Machine-learning estimates, not calculations

compound & symmetry & system & functional & remark & result \\
\hline
sinoite (Si$_{2}$N$_{2}$O) & - & S–H complex (S$_{O}$–H$_{i}$) & surrogate HSE06 & - & pair binding energy (S$_{O}^{×}$ + H$_{i}^{•}$ ⇌ (S$_{O}$–H$_{i}$)$^{•}$, positive if bound) 0.47 eV \\
monoclinic ZrO$_{2}$ & P2$_{1}$/c, #14 & Be–H complex (Be$_{i}$–H$_{i}$) & estimated HSE06 & shallow levels aren't counted & charge-state transition level (+/-) referenced to the VBM 4.71 eV \\
α-quartz GeO$_{2}$ & - & Ta–N complex (Ta$_{Ge}$–N$_{i}$) & surrogate HSE06 & shallow levels aren't counted & charge-state transition level (+/0) referenced to the VBM 2.33 eV \\
beta-Si$_{3}$N$_{4}$ & P6$_{3}$/m, #176 & P–Ta complex (P$_{Si}$–Ta$_{Si}$) & ML-predicted HSE06 & - & pair binding energy (P$_{Si}$′ + Ta$_{Si}$′ ⇌ (P$_{Si}$–Ta$_{Si}$)′′, positive if bound) 1.54 eV \\
HfSiO4 & I41/amd & Cu on Hf's site next to Re on Si's site & ML-estimated HSE06 & - & pair binding energy (Cu$_{Hf}$′′ + Re$_{Si}^{•}$ ⇌ (Cu$_{Hf}$–Re$_{Si}$)′, positive if bound) 2.09 eV \\
beta-Ga$_{2}$O$_{3}$ & - & F–Lu complex (F$_{O}$–Lu$_{Ga}$) & surrogate HSE06 & - & pair binding energy (neutral pair from neutral constituents, positive if bound) 0.11 eV \\
diamond cubic Si & Fd-3m & Pt on Si's site next to interstitial Fe & surrogate HSE06 & shallow levels aren't counted & charge-state transition level (+/0) referenced to the VBM 0.46 eV \\
zinc-blende GaP & - & Lu–K complex (Lu$_{Ga}$–K$_{i}$) & ML-HSE06 & - & pair binding energy (neutral pair from neutral constituents, positive if bound) 0.13 eV \\